Approximate values from a learned model (not simulated directly):

compound, symmetry, case, theory, remark, result
CdSeO4·H2O, C2/c, "(11-1) surface, from the bulk band edges", ML-hybrid DFT (HSE06), -, valence band maximum below the vacuum level 8.88 eV
glassy Hf0.81La0.13Si0.06O1.407N0.352, -, -, ML-DFT (r2SCAN), a learned potential made the glass, static dielectric constant ε0 21.1